A fitted model's guesses for known or invented materials

ML-r²SCAN on a learned potential's paths predicts that Al(i) diffusion in aluminum in P6_3/mmc (path: the easiest) has a migration barrier Em of 0.12 eV.
ML-r²SCAN+rVV10 with HSE06 band edges gives the OsAl2(110)/GeSb2Te4(0001) heterojunction a valence-band offset (OsAl2 minus GeSb2Te4) of -0.02 eV.